Calculated results with some random noise added

With approximate HSE06, we obtain for In on Hf's site next to Si on Hf's site in monoclinic HfO2 (P21/c) a binding energy (positive if they attract) (In_Hf(-1) + Si_Hf(0) → In_Hf–Si_Hf(-1)) of 0.29 eV.